Estimated by a model fitted to DFT

Crystal, Method, Remark, Ideal work of separation [J/m²]
Ta₂Si(211) (I4/mcm)/SmRh(110) (Pm-3m) junction, estimated r2SCAN+rVV10, -, 3.23
Ti(0001) (P6₃/mmc)/AlAs(111)A (F-43m) junction, estimated r2SCAN+rVV10, this method failed a lab check: work of separation, 2.79
CuZn(110)–SnO₂(110) interface, estimated r2SCAN+rVV10, this method failed a lab check: a work of adhesion's change between two substrates, 1.63
P63/mmc Cr2AlC(0001) on Cmcm TaB(010), estimated r2SCAN+rVV10, -, 6.1
Ti₄O₅(100) (I4/m)/ZrSiO₄(100) (I4₁/amd) junction, estimated r2SCAN+rVV10, this method failed a lab check: work of separation, 1.53
Fd-3m MgRh2O4(100) on P-43m Cu3TaTe4(100), estimated r2SCAN+rVV10, -, 1.41
ZnAl₂Se₄(001) (I-4)/CaSnO₃(010) (Pnma) junction, estimated r2SCAN+rVV10, -, 1.64
Pm-3m HoHg(111) on P-3m1 CaCd2Sb2(0001), estimated r2SCAN+rVV10, this method failed a lab check: work of separation, 1.74
Ca(111)–YAlO₃(100) interface, estimated r2SCAN+rVV10, this method failed a lab check: a work of adhesion's change between two substrates, 1.17
Ti₂N(110) (P4₂/mnm)/Au(100) (Fm-3m) junction, estimated r2SCAN+rVV10, -, 4.42
BaAl₂O₄(0001) (P6₃22)/NaI(100) (Fm-3m) junction, estimated r2SCAN+rVV10, -, 0.7
P4/mmm NbIr(100) on Pnma TiSi(110), estimated r2SCAN+rVV10, -, 4.54
ZrC(100) (Fm-3m)/Sn(101) (I4₁/amd) junction, estimated r2SCAN+rVV10, -, 1.49
C2/m CuAl(10-1) on R-3m TlErS2(0001), estimated r2SCAN+rVV10, this method failed a lab check: work of separation, 0.6
Im-3m Mo(100) on P-3m1 ZrS2(0001), estimated r2SCAN+rVV10, this method failed a lab check: work of separation, 2.42
PtIn₂(111) (Fm-3m)/TlInS₂(10-12) (P6₃/mmc) junction, estimated r2SCAN+rVV10, this method failed a lab check: work of separation, 0.71
CoCr₂O₄(110) (Fd-3m)/NaBr(110) (Fm-3m) junction, estimated r2SCAN+rVV10, -, 0.73
P6/mmm VB2(10-12) on F-43m InAs(110), estimated r2SCAN+rVV10, this method failed a lab check: work of separation, 2.3
C(0001) (P6₃/mmc)/Li(100) (Im-3m) junction, estimated r2SCAN+rVV10, -, 0.8
Co₂B(110) (I4/mcm)/Ni₂B(110) (I4/mcm) junction, estimated r2SCAN+rVV10, -, 6.65
MoTe₂(001) (P2₁/m)/GaF₃(11-20) (R-3c) junction, estimated r2SCAN+rVV10, this method failed a lab check: work of separation, 0.25
TmIn₃(110) (Pm-3m)/InSb(110) (F-43m) junction, estimated r2SCAN+rVV10, this method failed a lab check: work of separation, 1.38
ScN(100) (Fm-3m)/Zr₃GeO₈(001) (I-42m) junction, estimated r2SCAN+rVV10, -, 1.46
Mg₂Sn(111) (Fm-3m)/CdS(0001)A (P6₃mc) junction, estimated r2SCAN+rVV10, -, 1.02
SrAg₅(0001) (P6/mmm)/WS₂(0001) (P6₃/mmc) junction, estimated r2SCAN+rVV10, this method failed a lab check: work of separation, 0.85
P63/mmc La(0001) on I4/mmm Cs2HgO2(101), estimated r2SCAN+rVV10, this method failed a lab check: work of separation, 1.48
Nb(110) (Im-3m)/Al(111) (Fm-3m) junction, estimated r2SCAN+rVV10, -, 3.67
Tl(0001)–B-terminated NbB₂(0001) interface, estimated r2SCAN+rVV10, "this method has passed no lab check, and failed one on pairs that react", 1.52
YbIn(111) (Pm-3m)/LaNi₂(111) (Fd-3m) junction, estimated r2SCAN+rVV10, -, 2.66
NbTe₄(100) (P4/mcc)/PdTe(10-10) (P6₃/mmc) junction, estimated r2SCAN+rVV10, -, 0.41
PtCoO₂(0001) (R-3m)/BaCu₂Se₂(001) (Pnma) junction, estimated r2SCAN+rVV10, this method failed a lab check: work of separation, 3.28
NiF₂(110) (P4₂/mnm)/HfSiO₄(101) (I4₁/amd) junction, estimated r2SCAN+rVV10, -, 0.86